Estimates for ideal, clean interfaces

Compound  Method  Remark  Work of separation W_sep [J m-2]
R32 Ni3Se2(11-20) on P3m1 CuScS2(11-20)  estimated r2SCAN+rVV10  this method failed a lab check: work of separation  1.69
fcc Rh (110)/tetragonal Sr4P2O (001) interface  estimated r2SCAN+rVV10  this method failed a lab check: work of separation  2.28
Cd(0001) on TiAl-ended Ti3AlC(001) (antiperovskite structure)  estimated r2SCAN+rVV10  this method has passed no lab check, and failed one on pairs that react  1.76
Pm-3m HoHg(111) on R-3m Bi4Se3(0001)  estimated r2SCAN+rVV10  -  2.55
Pm-3m YPd3(100) on Pnma NiSi(111)  estimated r2SCAN+rVV10  -  3.84
C49 ZrSi2 (010)/hexagonal AlN (11-20) interface  estimated r2SCAN+rVV10  this method failed a lab check: work of separation  3.25
Cmc21 Gd3GaO6(110) on Ima2 Ca2Al2O5(010)  estimated r2SCAN+rVV10  -  2.08
monoclinic MoO2 (010)/cubic SrTe (100) interface  estimated r2SCAN+rVV10  this method failed a lab check: work of separation  0.67